## Ti6Mn12Ru3C3N2 (Cmcm, No. 63)
ML-r²SCAN results
figure of merit ρ0λ: 35.2 ×10⁻¹⁶ Ω m²

## Ca2Pt2Zn15 (R-3m, No. 166)
ML-r²SCAN results
figure of merit ρ0λ: 16.9 ×10⁻¹⁶ Ω m²

## V2CoGeB (Cmcm)
ML-r²SCAN results
figure of merit ρ0λ: 23.6 ×10⁻¹⁶ Ω m²

## SrPd6As4 (P-6m2, No. 187)
ML-r²SCAN results
figure of merit ρ0λ: 16.8 ×10⁻¹⁶ Ω m²

## Hf10Zn2Cu3Ru (P4/mmm, No. 123)
ML-r²SCAN results
figure of merit ρ0λ: 19.9 ×10⁻¹⁶ Ω m²

## Ta2GaC (P63/mmc, No. 194)
ML-r²SCAN results
figure of merit ρ0λ: 12.8 ×10⁻¹⁶ Ω m²

## TaCoPdRh (I-4m2)
ML-r²SCAN results
figure of merit ρ0λ: 16.3 ×10⁻¹⁶ Ω m²

## GdOs2B2 (P-3, No. 147)
ML-r²SCAN results
figure of merit ρ0λ: 29.7 ×10⁻¹⁶ Ω m²

## CrFe3Mg4 (I4/mmm, No. 139)
ML-r²SCAN results
figure of merit ρ0λ: 18.3 ×10⁻¹⁶ Ω m²

## PtRhGa2 (P4/mmm, No. 123)
ML-r²SCAN results
figure of merit ρ0λ: 10.8 ×10⁻¹⁶ Ω m²

## CaMgNb3 (Pbcm, No. 57)
ML-r2SCAN+rVV10 results
figure of merit ρ0λ: 16.0 ×10⁻¹⁶ Ω m²

## MgVRh4Ga2 (P4/mmm, No. 123)
ML-r²SCAN results
figure of merit ρ0λ: 30.5 ×10⁻¹⁶ Ω m²